Q: What does ML-r2SCAN and r2SCAN+rVV10 give for CdMgS2 (Pmn2_1)?
A: The static ε_r is 7.5.

Q: What does ML-r2SCAN+U and HSE06 give for MnBa2O4 (I4_1/acd)?
A: The static ε_r is 24.4.

Task: estimate the ML-r2SCANh result for Bi2SrO4 (C2/c).
Answer: static ε_r 13.6

Task: estimate the ML-DFT-r2SCAN result for LaTaO4 (I41/a).
Answer: static ε_r 17.4

Q: What does ML-DFT-r2SCAN give for Be2Ge2C3 (I-4m2)?
A: The static ε_r is 12.8.

Q: What does ML-r2SCAN+rVV10 give for Mg2K3Cl7 (I4/mmm)?
A: The static ε_r is 8.8.

Q: What does ML-r2SCAN+U and HSE06 give for AgCrSO4F (P-1)?
A: The static ε_r is 7.7.

Q: What does ML-r2SCAN+U and HSE06 give for Ba2FeO3 (Immm)?
A: The static ε_r is 18.6.

Task: estimate the ML-DFT-r2SCAN result for Mn2SrIO7 (P-1).
Answer: static ε_r 11.8

Task: estimate the ML-r2SCAN and HSE06 result for HgCa2SrF8 (Pmmm).
Answer: static ε_r 8.5

Task: estimate the ML-r2SCAN and r2SCAN+rVV10 result for scandium(III) sulfide (P6_3/m).
Answer: static ε_r 15.8

Q: What does ML-r2SCAN and r2SCAN+rVV10 give for NbAlPtO6 (P-1)?
A: The static ε_r is 18.6.

Q: What does ML-r2SCAN+rVV10 and HSE06 give for BeCd2MgS4 (Pc)?
A: The static ε_r is 7.9.

Q: What does ML-r2SCAN+U and HSE06 give for NbZrCrO6 (P4_2nm)?
A: The static ε_r is 33.3.

Task: estimate the ML-DFT-r2SCAN result for Ta3Ba4LiO12 (C2/m).
Answer: static ε_r 40.4

Q: What does ML-PBE0 give for Ca3BaO4 (Pm-3m)?
A: The static ε_r is 31.4.

Q: What does ML-DFT-r2SCAN give for Sr2Li3C6S6I6F (P6_3/m)?
A: The static ε_r is 8.6.

Q: What does ML-r2SCANh give for ThCeO4 (P4/mmm)?
A: The static ε_r is 25.2.

Task: estimate the ML-DFT-r2SCAN result for strontium orthogermanate (I4/mmm).
Answer: static ε_r 15.6

Task: estimate the ML-r2SCAN+U and HSE06 result for V3CrO9 (C2/c).
Answer: static ε_r 8.7

Q: What does ML-DFT-HSE06 give for ZrBaBi2O6 (R3)?
A: The static ε_r is 32.6.

Task: estimate the ML-DFT-r2SCAN result for WMg3N4 (Pmc2_1).
Answer: static ε_r 8.6

Q: What does ML-PBEsol+U give for Bi2In4O9 (Pbam)?
A: The static ε_r is 15.9.

Q: What does ML-r2SCAN+U and HSE06 give for TbFe7B4W2S12O9 (R32)?
A: The static ε_r is 9.1.